Surrogate-model predictions for real and hypothetical materials:

Ag2ZnIn2S5 (Cm) by ML-r2SCAN → electron polaron mass 0.150 m_e
RbYGeS₄ (P2₁) by ML-r2SCAN → electron polaron mass 3.02 m_e